Machine-learning estimates, not calculations

1. I4/mmm In(110) on I4/mmm Bi2O2Te(112): ML-estimated r2SCAN+rVV10 (remark: this method failed a lab check: work of separation) work of separation per unit area 0.8 J/m^2
2. hexagonal YGa2 (10-11)/tetragonal Ti5Te4 (100) interface: ML-estimated r2SCAN+rVV10 work of separation per unit area 0.7 J/m^2